Machine-learning estimates, not calculations

ML-predicted r2SCAN+rVV10 run on α-V2C(111)/orthorhombic V3B4(001) junction finished: work of separation = 5 J/m²
ML-predicted r2SCAN+rVV10 run on Fm-3m TbTe(100) on F-43m ScNiSb(100) (remark: this method failed a lab check: work of separation) finished: work of separation = 1.6 J/m²
ML-predicted r2SCAN+rVV10 run on Fd-3m YIr2(111) on I4/mmm SrGa4(112) finished: work of separation = 2.9 J/m²
ML-predicted r2SCAN+rVV10 run on monoclinic Co2Al9(001)/stannite Ag2ZnSnS4(001) junction (remark: this method failed a lab check: work of separation) finished: work of separation = 1.4 J/m²